Surrogate-model predictions

Crystal & Functional & Remark & W$_{sep}$ [J m⁻²] \\
\hline
Fm-3m Pd(110) on Pnnm Pd2B(110) & ML-r2SCAN+rVV10 & - & 3.28 \\
SiO$_2$(101) (P4$_1$2$_1$2)/c-BN(111)B interface & ML-r2SCAN+rVV10 & - & 2.85 \\
hexagonal TaSi$_2$(10$\bar{1}$1)/bcc Li(100) interface & ML-r2SCAN+rVV10 & - & 2.1 \\
cementite-type Cr$_3$C(001)/hcp Tl(10$\bar{1}$1) interface & ML-r2SCAN+rVV10 & - & 2.03 \\
tetragonal ZrSiS(001)/orthorhombic BaPbO$_3$(001) interface & ML-r2SCAN+rVV10 & this method failed a lab check: work of separation & 1.52 \\
Sr(111) on NiSi(011) (MnP structure) & ML-r2SCAN+rVV10 & this method has passed no lab check, and failed one on pairs that react & 2.23 \\
cubic Fe(110)/orthorhombic SrSn(010) interface & ML-r2SCAN+rVV10 & - & 1.68 \\
orthorhombic Ag$_3$Sn(100)/rhombohedral Ti$_5$Al$_2$C$_3$(0001) interface & ML-r2SCAN+rVV10 & - & 3.55 \\
Ag(001) on CaZrO$_3$(001) & ML-r2SCAN+rVV10 & this method failed a lab check: a work of adhesion's change between two substrates & 0.78 \\
Pnnm RuAs2(010) on C2/c CaAl4O7(100) & ML-r2SCAN+rVV10 & - & 0.79 \\
R-3m PtTe(0001) on Pnnm Ti2Se(100) & ML-r2SCAN+rVV10 & - & 1.55 \\
hexagonal LaZn$_5$(0001)/L12 VRh$_3$(110) interface & ML-r2SCAN+rVV10 & - & 3.94 \\